Machine-learning estimates, not calculations

When Pbca PdSe2(001) on Fm-3m PbS(100) is calculated with surrogate r²SCAN+rVV10, the work of separation is 0.5 J/m².
We ran surrogate r²SCAN+rVV10 on cubic Al(111)/rhombohedral RbSmS2(11-20) (remark: this method failed a lab check: work of separation) and found that its work of separation is 0.8 J/m².
When tetragonal BaNb4O6(001)/tetragonal Ca4As2O(001) is calculated with surrogate r²SCAN+rVV10 (remark: this method failed a lab check: work of separation), the work of separation is 0.9 J/m².
When P6422 TaSi2(0001) on F-43m CdS(110) is calculated with surrogate r²SCAN+rVV10 (remark: this method failed a lab check: work of separation), the work of separation is 1.4 J/m².